Machine-learning estimates, not calculations

{"formula": "cubic ZrRu(110)/tetragonal BaSe₃(101) interface", "xc": "estimated r2SCAN+rVV10", "remark": "this method failed a lab check: work of separation", "interface separation energy [J m⁻²]": 2.83}